Learned estimates of DFT results for known or invented materials (not first-principles results)

an ML model of a dielectric-dependent hybrid with spin–orbit coupling run on LaScO3/LaGa0.25Sc0.75O3 on LaGa0.25Sc0.75O3(001) (remark: this method failed a lab check) finished: valence-band edge of the first layer above that of the second layer = -0.02 eV
ML-r2SCAN+rVV10 run on Cr7In8MoAs2S35 (I-4) finished: bulk modulus B0 = 37.8 GPa
ML-r2SCAN+rVV10 run on bilayer AuBr (remark: this method failed a lab check) finished: W_sep = 0.255 J/m^2
ML-r2SCAN meta-GGA run on Ta2AlC on a BeTe(110) substrate finished: areal energy density of the interface = 0.97 J/m^2